Learned estimates of DFT results for materials that may not exist

[ML-HSE06+SOC] AlGaAs (Al content 43.75%)/In0.125Al0.875As0.625P0.375 heterojunction on a (001) GaAs substrate (remark: this method failed a lab check): ΔE_v (Al0.4375Ga0.5625As relative to In0.125Al0.875As0.625P0.375) = 0.39 eV
[ML-r²SCAN with hybrid band edges] amorphous Y0.8Sr0.2O1.4 gate dielectric on ML WSe2 (remark: a learned potential made the glass; this method failed a lab check): ΔE_c (Y0.8Sr0.2O1.4 relative to WSe2) = 2.76 eV
[ML-HSE06 hybrid DFT] (110) SrLaBS4 surface (P2_1/m), from the bulk band edges: IP = 6.33 eV
[ML-HSE06+SOC] InAs/MgSSe (Se content 75%) heterojunction on a (001) ZnTe substrate (remark: this method failed a lab check): ΔE_v (InAs relative to MgS0.25Se0.75) = 1.73 eV
[ML-r2SCAN meta-GGA] Pb12Ti11TcO35Cl (P4mm): K_0 = 69 GPa
[ML-r²SCAN, quasi-harmonic to first order] Sr4GaBi (C2/c): mean linear thermal expansion coefficient at room temperature from r2SCAN = 19.2 ppm/K
[ML-r2SCAN meta-GGA] Ca3Mg6Sc10Cu3Ru2 (Pm): plasma energy = 2.02 eV
[ML-r²SCAN+rVV10] monolayer ZrNCl on VN(100): unrelaxed work of adhesion = 0.54 J/m²
[ML-DFT (PBEsol)] CrRh3 (Pm-3m): bulk resistivity at room temperature = 9.5 micro-ohm cm
[ML-r2SCAN meta-GGA] (314) LiCr3Fe4 surface (I4/mmm): specific surface energy = 2.01 J/m²
[ML-r2SCAN meta-GGA] (100) CoScCrO4 surface (P2_1), from the bulk band edges: IP = 4.60 eV
[ML-r2SCAN meta-GGA] Ta3Cu4Ge2 (P-62m), v(Cu)^0 center, Cu-rich: formation energy E_f = 0.84 eV
[ML-r2SCAN meta-GGA] BeAlVO4 (Pnma): ε_∞ = 4.42
[ML-r2SCAN meta-GGA] Sr9Zr8SnO27 (P-31m): low-frequency dielectric constant = 41.1
[ML-HSE06+SOC] GaAsP (P content 12.5%)/Al0.5Ga0.5P0.625Sb0.375 heterojunction on a (110) GaAs substrate (remark: this method failed a lab check): ΔE_v (GaAs0.875P0.125 relative to Al0.5Ga0.5P0.625Sb0.375) = -0.12 eV
[ML-HSE06 hybrid DFT] Ca2CuUS5 (Cmc2_1), U(Cu) center (remark: further charges may be stable): (1+/0) donor level above the valence band = 1.28 eV